{"formula": "glassy Nb-Sr-Fe-Ge (27 at.% Sr, 20 at.% Fe and 15 at.% Ge, balance Nb)", "xc": "ML-r2SCAN", "remark": "a learned potential made the glass", "mass density [g/cm³]": 5.40}
{"formula": "Ti-Sn-O glass (cation ratio Ti:Sn = 51:49)", "xc": "ML-r2SCAN+rVV10", "remark": "a learned potential made the glass", "mass density [g/cm³]": 5.31}
{"formula": "silicon aluminum boron oxide glass (Al/(Si+Al+B) = 0.14, B/(Si+Al+B) = 0.12)", "xc": "ML-r2SCAN+rVV10", "remark": "a learned potential made the glass", "mass density [g/cm³]": 2.22}
{"formula": "glassy Fe-Co-P (22 at.% Co and 20 at.% P, balance Fe)", "xc": "ML-r2SCAN", "remark": "a learned potential made the glass", "mass density [g/cm³]": 7.39}